Approximate values: calculated results with some random noise added.

Within the approximate DFT (r2SCAN) approximation, the top of the highest hop in which the guest moves for Vac_La-mediated In_La diffusion in hexagonal La2O3 (triply negative) takes the value 1.03 eV.
Note that the approximate HSE06+SOC electron barrier from the first layer into the second for In0.6875Al0.3125P0.875Sb0.125/MgS0.25Se0.4375Te0.3125 on InP(110) (remark: this method failed a lab check: barrier for electrons) is about 0.43 eV.
Next is GaTe on HfNCl (remark: this method failed a lab check: barrier for holes), where approximate r2SCAN+rVV10 with HSE06 band edges puts the hole barrier from the lower sheet into the upper at -1.65 eV.
Within the approximate DFT (r2SCAN) approximation, the top of the highest hop in which the guest moves for Vac_Mg-mediated Ca_Mg diffusion in MgO (doubly negative) takes the value about 2.2 eV.
Within approximate PBE0, the transition level above valence band (+1/0) for a complex of a germanium vacancy defect and a hydrogen interstitial defect (Vac_Ge–H_i) in argutite (GeO2) (remark: the host may rearrange around v_Ge–H_i(+1); the host may rearrange around v_Ge–H_i(0); v_Ge–H_i can rearrange into a lower defect) comes to about 1.4 eV.
With approximate hybrid DFT (HSE06), the binding energy (positive if they attract) (Fermi level at the host's own trapped hole's level) for a complex of oxygen-site fluorine and a lanthanum vacancy defect (FO–VLa) in hexagonal La2O3 (P-3m1, trigonal) (remark: the host may rearrange around F_O–v_La(+1); F_O–v_La can rearrange into a lower defect; the host may rearrange around v_La(0)) is about 0.30 eV.
The segregation energy per defect that approximate r2SCAN (Ansatz, on a learned potential's structure, mesh ang: 45) assigns to a Σ13(134) grain boundary in W with H in hole 2 is about -0.68 eV.
Approximate dielectric-dependent hybrid+SOC puts the electron barrier from the first layer into the second for the BiAl0.75Lu0.25O3–KTa0.75Sb0.25O3 heterointerface on a (001) KTa0.75Sb0.25O3 substrate (remark: this method failed a lab check: barrier for electrons) at about 0.5 eV.
